# Approximate values from a learned model (not calculations)

With ML-DFT (r2SCAN), we obtain for Zn(IO3)2 [#205] a shear modulus G of 22.3 GPa.
Calculations on Zn2Al5P9 [#119] with ML-DFT (r2SCAN) yield a heat of formation of -0.46 eV atom⁻¹.
With ML-r2SCAN+rVV10, we obtain for YPO4(100) [I4_1/amd] with a MnAl(001) [P4/mmm] overlayer (remark: this method failed a lab check) an ideal work of separation of 0.99 J/m².
Calculations on a (010)-oriented surface of In7Cu6O13 [#63] with ML-r2SCAN+U yield an ionization energy of 5.16 eV.
Calculations on a neutral Sr vacancy defect (v_{Sr}) in Sr7Zr3 [#186] (in the strontium-rich limit) with ML-DFT (r2SCAN) yield an E_form of 1.06 eV.
With ML-r2SCAN+rVV10, we obtain for ZrO2(110) [P2_1/c] with a CdSe(10-10) [P6_3mc] overlayer (remark: this method failed a lab check) an ideal work of separation of 0.68 J/m².
Calculations on Bi2GaAlO6 [#14] with ML-hybrid DFT (HSE06) (remark: without LO-TO splitting) yield a top zone-centre optical mode of 678 1/cm.
With ML-r2SCAN and HSE06, we obtain for Ac2GeS4 [#2] an ε(0) of 17.0.
With ML-DFT (r2SCAN), we obtain for Ag5Au [P-62m] a bulk modulus B of 112 GPa.
Calculations on SrMnAuAs2 [#6] with ML-DFT (r2SCAN) yield a heat of formation of -0.74 eV atom⁻¹.
With ML-DFT (r2SCAN), we obtain for a (11-20)-oriented surface of UAl2 [#194] an electron work function of 3.90 eV.
Calculations on Pd/HfO2 with ML-DFT (r2SCAN) (remark: a learned potential made the glass; this method failed a lab check) yield a metal gate effective work function of 4.96 eV.